# Learned estimates of DFT results for real and hypothetical materials

1. rhombohedral Y8P3Te4S (R-3m, no. 166): ML-r2SCAN+rVV10 bare plasma frequency ωpl 3.11 eV
2. cubic ScHfPdAu (F-43m, no. 216): ML-r²SCAN bare plasma frequency ωpl 5.37 eV
3. tetragonal Cu5Au2 (I4/mmm, no. 139): ML-r²SCAN bare plasma frequency ωpl 7.88 eV
4. monoclinic Mn6In2BiPdAu5 (C2/m, no. 12): ML-r²SCAN bare plasma frequency ωpl 3.74 eV
5. tetragonal NpNbPO (P4/nmm, no. 129): ML-r²SCAN bare plasma frequency ωpl 2.27 eV
6. orthorhombic ZnPt2In3 (Pmc2_1, no. 26): ML-r²SCAN bare plasma frequency ωpl 5.28 eV
7. monoclinic Y4Ga5Ge2 (P2/m, no. 10): ML-r²SCAN bare plasma frequency ωpl 3.70 eV
8. monoclinic Sc2ZrTiN4 (P2/m, no. 10): ML-r²SCAN bare plasma frequency ωpl 5.66 eV
9. tetragonal La4Mg3 (I4/mmm, no. 139): ML-r²SCAN bare plasma frequency ωpl 3.01 eV
10. ReNi2 (Immm): ML-r2SCAN, from the Fermi surface average unscreened plasma frequency 5.12 eV
11. rhombohedral Nb2Fe9Sb (R3, no. 146): ML-r²SCAN bare plasma frequency ωpl 2.23 eV
12. orthorhombic Rh2Te (Pnma, no. 62): ML-r²SCAN bare plasma frequency ωpl 2.19 eV
13. tetragonal Hf2Sc3Cd5Sb5 (P4/nmm, no. 129): ML-r²SCAN bare plasma frequency ωpl 3.29 eV
14. tetragonal Sc5InGa2 (I4/mcm, no. 140): ML-r²SCAN bare plasma frequency ωpl 1.68 eV
15. ZrCuSi (Pnma): ML-r²SCAN bare plasma frequency ωpl 3.21 eV
16. Mg3Al3InPd2Au (Immm): ML-r²SCAN bare plasma frequency ωpl 5.81 eV